Estimated by a model fitted to DFT

- MgWO4(010) grown on InSe(0001) [P63/mmc]: surrogate r2SCAN+rVV10 work of separation 0.25 J/m²
- P63/mmc Ti2AlC(0001) on P-3m1 Ta2C(01-11): surrogate r2SCAN+rVV10 work of separation 4.31 J/m²
- P6/mmm ScB2(11-20) on Fm-3m ScB12(110): surrogate r2SCAN+rVV10 work of separation 4.28 J/m²
- Ta2AlC(0001) grown on NdCd(111): surrogate r2SCAN+rVV10 work of separation 3.28 J/m²
- Ca3WO6(10-1) grown on YScO3(100): surrogate r2SCAN+rVV10 work of separation 1.91 J/m²
- ScAl3(111) grown on Ag(110): surrogate r2SCAN+rVV10 work of separation 2.05 J/m²
- Im-3m Ta(110) on Pnma BaCu2Se2(101): surrogate r2SCAN+rVV10 (remark: this method failed a lab check: work of separation) work of separation 2.64 J/m²
- V3Sn(100) grown on PdGe(101): surrogate r2SCAN+rVV10 work of separation 3.07 J/m²
- Fm-3m ScS(100) on F-43m GaSb(110): surrogate r2SCAN+rVV10 (remark: this method failed a lab check: work of separation) work of separation 0.71 J/m²
- La(111)/ZnO(11−20) stack: surrogate r2SCAN+rVV10 (remark: this method failed a lab check: a work of adhesion's change between two substrates) work of separation 2.28 J/m²
- Pnma SrRuO3(100) on P42/nmc HfO2(001): surrogate r2SCAN+rVV10 (remark: this method failed a lab check: work of separation) work of separation 1.35 J/m²
- OsP2(101) grown on Ba2ZnO3(001): surrogate r2SCAN+rVV10 work of separation 1.38 J/m²
- C2/m CoGe(001) on P4mm PbTiO3(100): surrogate r2SCAN+rVV10 (remark: this method failed a lab check: work of separation) work of separation 1.9 J/m²
- GaAs(110) grown on SrCl2(110): surrogate r2SCAN+rVV10 work of separation 0.35 J/m²
- Ti4O5(001) grown on Sr4P2O(001): surrogate r2SCAN+rVV10 (remark: this method failed a lab check: work of separation) work of separation 1.44 J/m²
- Nb5N6(0001) grown on Au(111): surrogate r2SCAN+rVV10 work of separation 2.64 J/m²